Estimated by a model fitted to DFT

Crystal, Functional, Remark, Ideal work of separation [J/m2]
rhombohedral Bi4Te3(10-14) on a rhombohedral RbNdSe2(0001) substrate, ML-predicted r²SCAN+rVV10, -, 0.4
P-6m2 GaSe(0001) on P-3m1 Ba5Ta4O15(0001), ML-predicted r²SCAN+rVV10, -, 0.29
cubic TmMg(110) on a tetragonal CuMnAs(100) substrate, ML-predicted r²SCAN+rVV10, -, 2.46
body-centered tetragonal In(110) on a cubic Ba3SnO(100) substrate, ML-predicted r²SCAN+rVV10, -, 1.38
orthorhombic BaPd(010) on a cubic CdSe(110) substrate, ML-predicted r²SCAN+rVV10, this method failed a lab check: work of separation, 0.92
Pt(111) bonded to Ti5Si3(10−10) (Mn5Si3 structure), ML-predicted r²SCAN+rVV10, "this method has passed no lab check, and failed one on pairs that react", 5.32
Fm-3m TbAs(100) on Fm-3m CoO(100), ML-predicted r²SCAN+rVV10, this method failed a lab check: work of separation, 1.13
Immm LiC(011) on P212121 BaSiO3(001), ML-predicted r²SCAN+rVV10, -, 0.67